Machine-learning estimates, not calculations

We ran ML-r2SCAN+rVV10 on fcc silver(100) on a hexagonal copper aluminum oxide (10-10) substrate (remark: this method failed a lab check: work of separation) and found that its work per unit area to separate the interface into two free surfaces is 0.78 J/m2.
We ran ML-r2SCAN+rVV10 on L12 NbRh3(100) on a tetragonal Y2BiO2(101) substrate and found that its work per unit area to separate the interface into two free surfaces is 2.21 J/m2.
We ran ML-r2SCAN+rVV10 on orthorhombic Y3TaO7(100) on an orthorhombic Na2PtO2(001) substrate and found that its work per unit area to separate the interface into two free surfaces is 1.6 J/m2.
When monoclinic Co2Al9(001) on a tetragonal copper aluminum disulfide (110) substrate is calculated with ML-r2SCAN+rVV10 (remark: this method failed a lab check: work of separation), the work per unit area to separate the interface into two free surfaces is 1.21 J/m2.
When iron(110) on a hafnium oxide (111) (baddeleyite type) substrate is calculated with ML-r2SCAN+rVV10 (remark: this method failed a lab check: a work of adhesion's change between two substrates), the reversible work per unit area to separate the interface into two free surfaces is 1.55 J/m2.
We ran ML-r2SCAN+rVV10 on orthorhombic AuSn4(110) on a cubic zirconium nitride (100) substrate and found that its work per unit area to separate the interface into two free surfaces is 1.33 J/m2.
We ran ML-r2SCAN+rVV10 on CsCl-type NdCd(111) on a PbFCl-type calcium hydride bromide (001) substrate (remark: this method failed a lab check: work of separation) and found that its work per unit area to separate the interface into two free surfaces is 0.37 J/m2.
When pyrite-type copper disulfide (100) on a tetragonal PdHg(101) substrate is calculated with ML-r2SCAN+rVV10, the work per unit area to separate the interface into two free surfaces is 1.06 J/m2.
We ran ML-r2SCAN+rVV10 on orthorhombic BaAg2(011) on a cubic scandium trialuminide (110) substrate and found that its work per unit area to separate the interface into two free surfaces is 1.4 J/m2.
We ran ML-r2SCAN+rVV10 on hexagonal cobalt(0001) on a trigonal silver subfluoride (10-10) substrate and found that its work per unit area to separate the interface into two free surfaces is 1.81 J/m2.
We ran ML-r2SCAN+rVV10 on C2/m TaSb2(001) on P42/mnm RuO2(100) and found that its work per unit area to separate the interface into two free surfaces is 3.76 J/m2.
We ran ML-r2SCAN+rVV10 on hexagonal Nb3S4(11-20) on a tetragonal niobium arsenide (001) substrate and found that its work per unit area to separate the interface into two free surfaces is 2.7 J/m2.
When titanium nitride (001) on a K2NiF4-structured strontium orthotitanate (001) substrate is calculated with ML-r2SCAN+rVV10 (remark: this method failed a lab check: a work of adhesion's change between two substrates), the reversible work per unit area to separate the interface into two free surfaces is 0.93 J/m2.
We ran ML-r2SCAN+rVV10 on CuZn(110) on a titanium dioxide (101) (rutile type) substrate (remark: this method failed a lab check: a work of adhesion's change between two substrates) and found that its reversible work per unit area to separate the interface into two free surfaces is 0.94 J/m2.
When tetragonal indium bismuthide (001) on a monoclinic Pt3Si(11-1) substrate is calculated with ML-r2SCAN+rVV10, the work per unit area to separate the interface into two free surfaces is 1.37 J/m2.
When rhombohedral barium hexafluorotitanate (01-12) on a cubic cesium hexachloroplumbate(IV) (100) substrate is calculated with ML-r2SCAN+rVV10, the work per unit area to separate the interface into two free surfaces is 0.17 J/m2.
We ran ML-r2SCAN+rVV10 on fcc thorium(111) on a tetragonal Ba2ZnN2(001) substrate (remark: this method failed a lab check: work of separation) and found that its work per unit area to separate the interface into two free surfaces is 1.46 J/m2.
We ran ML-r2SCAN+rVV10 on Fm-3m TaN(100) on Pnma Sr2Ge(100) (remark: this method failed a lab check: work of separation) and found that its work per unit area to separate the interface into two free surfaces is 0.76 J/m2.
We ran ML-r2SCAN+rVV10 on thallium(0001) on a B-type pentoxide-structured tantalum pentoxide (100) substrate (remark: this method failed a lab check: a work of adhesion's change between two substrates) and found that its reversible work per unit area to separate the interface into two free surfaces is 0.51 J/m2.
We ran ML-r2SCAN+rVV10 on oP10-CrB4(001) on a trigonal aluminum phosphate (10-10) substrate (remark: this method failed a lab check: work of separation) and found that its work per unit area to separate the interface into two free surfaces is 1.01 J/m2.
We ran ML-r2SCAN+rVV10 on orthorhombic GaO2H(100) on a tetragonal barium molybdate (112) substrate and found that its work per unit area to separate the interface into two free surfaces is 0.69 J/m2.
When cubic ScNiSb(110) on a monoclinic zirconium triselenide (001) substrate is calculated with ML-r2SCAN+rVV10, the work per unit area to separate the interface into two free surfaces is 1.09 J/m2.
When Pm-3m HoHg(110) on Pm-3m HfIr3(100) is calculated with ML-r2SCAN+rVV10, the work per unit area to separate the interface into two free surfaces is 4 J/m2.
When P-3m1 Co2AlSi2(0001) on P4/mmm NbIr(110) is calculated with ML-r2SCAN+rVV10, the work per unit area to separate the interface into two free surfaces is 4.24 J/m2.